A fitted model's guesses:

Calculations on amorphous P2O5-TiO2-GeO2 (molar ratio 37:42.5:20.5) with ML-r2SCAN+rVV10 (remark: a learned potential made the glass) yield an E-modulus of 63 GPa. Calculations on amorphous HfO2-Al2O3-TiO2 (molar ratio 69.8:16.3:14) with ML-r2SCAN+rVV10 (remark: a learned potential made the glass) yield an E-modulus of 150 GPa. With ML-r2SCAN+rVV10, we obtain for amorphous C54Zr26N15Co5 (2.263 g/cm3) (remark: a learned potential made the glass) an E-modulus of 185 GPa. Calculations on amorphous C66B28H6 at 2.449 g/cm³ with ML-r2SCAN+rVV10 (remark: a learned potential made the glass) yield an E-modulus of 323 GPa. With ML-r2SCAN+rVV10, we obtain for amorphous Mg0.54Al0.46O0.27N0.64 (remark: a learned potential made the glass) an E-modulus of 160 GPa. Calculations on amorphous Sr0.63Sc0.37O0.62N0.38 with ML-r2SCAN+rVV10 (remark: a learned potential made the glass) yield an E-modulus of 66 GPa. With ML-r2SCAN+rVV10, we obtain for amorphous Se40Te33Ge27 (remark: a learned potential made the glass) an E-modulus of 17.1 GPa. With ML-r2SCAN+rVV10, we obtain for amorphous Al34As26Se30S10 (remark: a learned potential made the glass) an E-modulus of 43.2 GPa. Calculations on amorphous TiO2-La2O3-PbO (molar ratio 78.9:14.3:6.9) with ML-r2SCAN+rVV10 (remark: a learned potential made the glass) yield an E-modulus of 101 GPa. Calculations on amorphous In2O3-SnO2-MgO-Ga2O3 (molar ratio 55.6:27.4:11.3:5.6) with ML-r2SCAN+rVV10 (remark: a learned potential made the glass) yield an E-modulus of 113 GPa. With ML-r2SCAN+rVV10, we obtain for amorphous Hf0.6Al0.4O0.96N0.56 (remark: a learned potential made the glass) an E-modulus of 167 GPa. Calculations on amorphous Co53Ta47 at 2.301 g/cm³ with ML-r2SCAN+rVV10 (remark: a learned potential made the glass) yield an E-modulus of 177 GPa. Calculations on amorphous B33Si28P24Al15 with ML-r²SCAN (remark: a learned potential made the glass; the modulus is about 15% above a fully relaxed glass's) yield an E-modulus of 111 GPa. With ML-r2SCAN+rVV10, we obtain for amorphous Sb46Se45Te9 (remark: a learned potential made the glass) an E-modulus of 20.4 GPa. With ML-r2SCAN+rVV10, we obtain for amorphous Sb39Ni38As23 (remark: a learned potential made the glass) an E-modulus of 50.1 GPa. Calculations on amorphous C26Si74 (2.539 g/cm3) with ML-r2SCAN+rVV10 (remark: a learned potential made the glass) yield an E-modulus of 163 GPa. Calculations on amorphous Ni77Mg19Mo4 with ML-r²SCAN (remark: a learned potential made the glass; the modulus is about 15% above a fully relaxed glass's) yield an E-modulus of 109 GPa. With ML-r2SCAN+rVV10, we obtain for amorphous Ta2O5-TiO2-HfO2 (molar ratio 37.9:37.2:24.8) (remark: a learned potential made the glass) an E-modulus of 105 GPa. With ML-r2SCAN+rVV10, we obtain for amorphous Ga2O3-ZnO (molar ratio 47.1:52.9) (remark: a learned potential made the glass) an E-modulus of 101 GPa. Calculations on amorphous Ge53Te26Se21 with ML-r2SCAN+rVV10 (remark: a learned potential made the glass) yield an E-modulus of 32.5 GPa. Calculations on amorphous SnO2-Al2O3-ZnO (molar ratio 68.3:19.8:12) with ML-r2SCAN+rVV10 (remark: a learned potential made the glass) yield an E-modulus of 139 GPa. Calculations on amorphous Ge47Se36Ga17 with ML-r2SCAN+rVV10 (remark: a learned potential made the glass) yield an E-modulus of 54 GPa. With ML-r2SCAN+rVV10, we obtain for amorphous Te89As9Ge2 (remark: a learned potential made the glass) an E-modulus of 18.9 GPa. With ML-r²SCAN, we obtain for amorphous Zr73N14Mo10Cu3 (remark: a learned potential made the glass; the modulus is about 15% above a fully relaxed glass's) an E-modulus of 95 GPa.